1. orthorhombic Na3Eu2(BO3)3 (Amm2): ML-r2SCAN cohesive energy 5.72 eV/atom
2. tetragonal Ca2Sc6ZnSi (P4/m): ML-r2SCAN cohesive energy 3.67 eV/atom